compound  functional  remark  φ_Bn [eV]
PrPt₂ (100)/KMgF₃ (100)  ML-r2SCAN+rVV10 with HSE06 band edges  this method failed a lab check; 4f levels left out  2.8
La₂BiO₂ (101)/MgO (100)  ML-r2SCAN+rVV10 with HSE06 band edges  this method failed a lab check  3.0
I41/amd Sn(110) on P-3m1 Mg3Sb2(10-11), fit 2  ML-r2SCAN+rVV10 with HSE06 band edges  this method failed a lab check  0.4
Pd₃B (001)/TbPO₄ (110)  ML-r2SCAN+rVV10 with HSE06 band edges  this method failed a lab check; 4f levels left out  3.5
PtTe (0001)/AgInS₂ (110)  ML-r2SCAN+rVV10 with HSE06 band edges  this method failed a lab check  0.3
YB₂ (101̄0)/HfS₂ (0001)  ML-r2SCAN+rVV10 with HSE06 band edges  this method failed a lab check  0.3
hexagonal NbN (101̄0)/SiC₂N₄ (100), coincidence cell 2  ML-r2SCAN+rVV10 with HSE06 band edges  this method failed a lab check  3.8
Nb₃Ge (100)/AlAs (100)  ML-r2SCAN+rVV10 with HSE06 band edges  this method failed a lab check  1.0
body-centered cubic W (110)/BeO (112̄0)  ML-r2SCAN+rVV10 with HSE06 band edges  this method failed a lab check  4.9
Imm2 Cu2GeTe3(010) on P2/c ScNbO4(110)  ML-r2SCAN+rVV10 with HSE06 band edges  this method failed a lab check  1.4
SrSn₂As₂ (0001)/BaAu₂O₄ (100)  ML-r2SCAN+rVV10 with HSE06 band edges  this method failed a lab check  0.9
LaZn₅ (0001)/Sb₂S₃ (100)  ML-r2SCAN+rVV10 with HSE06 band edges  this method failed a lab check  0.5